Rough figures, taken from calculations and perturbed at random

When a nearest-neighbor pair of a Cl atom occupying a C site and Al replacing a Si atom in 4H-SiC is calculated with approximate HSE06, the charge-conserving binding energy for Al_Si(-1) + Cl_C(-1) → Al_Si–Cl_C(-2) is 0.96 eV.
When In substituting for Ga paired with Li replacing a Ga atom in wurtzite GaN is calculated with approximate HSE06, the binding energy for all-neutral constituents is 0.04 eV.
We ran approximate HSE06 on the first-neighbour pair formed by the La_Hf substitutional defect and Al substituting for Hf in Hf0.5Zr0.5O2 in hafnia's polar orthorhombic form, with Hf and Zr in alternate (001) planes (remark: the host may rearrange around Al_Hf–La_Hf(0)) and found that its binding energy with pair and constituents neutral is 2 eV.
When Zn on the Ga site beside Ca substituting for Ga in β-Ga2O3 is calculated with approximate HSE06, the pair binding energy for a Fermi level at mid-gap is -0.66 eV.